To the reader: each result here is what a machine-learned model estimates the named functional would give, not a calculation or measurement. Some random noise has been added.

For the binding energy of the added interstitial of a vacant site bordered by four S in substitutional positions in germanium after capturing interstitial N (remark: all defects neutral), ML-estimated HSE06 yields 1.9 eV.
The ML-estimated r2SCAN functional places the interfacial work of separation (both surfaces relaxed, impurity retained by the one that binds it more strongly) for the Re(0001)/rock salt-type MgO(110) stack with S at 2.3 atoms per nm² between the layers (remark: not checked against measurements) at 0.70 J/m².
When an interface between Ti3Ga and Si(111) containing the As-on-Si substitution (remark: an idealized interface) is treated with ML-estimated r2SCAN, the segregation energy (negative when the best interface site is more stable than a site inside the semiconductor) is -1.2 eV.
Here the segregation energy (energy change on moving the dopant from inside the semiconductor to its most stable interface site) for an interstitial Ti atom at an interface site in the HfRh3 (relaxed from COD 1537856)/Si(111) stack (remark: an idealized interface) is given by ML-estimated r2SCAN as -2.15 eV.
In the case of HfGa2 on Ge(001) with C substituting for Ge at the interface (remark: an idealized interface), the segregation energy from ML-estimated r2SCAN is -1.4 eV.
